Q: What does ML-HSE06 + spin-orbit coupling give for the Hg0.375Cd0.625S0.3125Te0.6875–Hg0.25Cd0.625Mg0.125Te heterointerface, coherently strained to (001)-oriented CdTe (remark: this method failed a lab check)?
A: The hole barrier from the first layer into the second is 0.04 eV.